Estimates from a network trained on simulations for possibly hypothetical materials (not first-principles results).

When Se vacancy in AcIrSe3 (Pnma) (in the growth that favours it most) is calculated with ML-r2SCAN with HSE06 band edges (remark: further charges may be stable), the midgap formation energy is 1.9 eV.